Estimates, from a fitted model

Columns: ML-estimated melting point T_m [K]; ML-estimated heat of formation [eV/atom]; ML-estimated mean atomic volume [Å³ per atom]
Co9Nd3Si7 | 1746 -0.63 14.4
Cl9MgNd7NiO8 | 1605 -3.1 18.0
Br9La2N5 | 581 -1.0 29
Cl12PtTe2 (R-3) | 460 -0.62 28
AlAuHf | 1805 -0.64 17.7
Ce3Pt4 | 1739 -1.1 22
Ce2O2Se (P-3m1) | 2355 -3.4 19.9
Gd26In9Pt8 | 1495 -0.8 27
LaN2 | 1699 -1.0 14.4
Cr0.56Fe0.44 | 1584 0.02 11.8
In9Ru8Ti26 | 1576 -0.41 17.0
AlS2Tl | 1148 -1.0 24
CdLaRbSe3 (Cmcm) | 1321 -1.6 32
Bi4In2Pb4Se13 | 1002 -0.43 28
CdGdPt | 1552 -0.9 22
Se4SrY2 (Pnma) | 1780 -2.2 27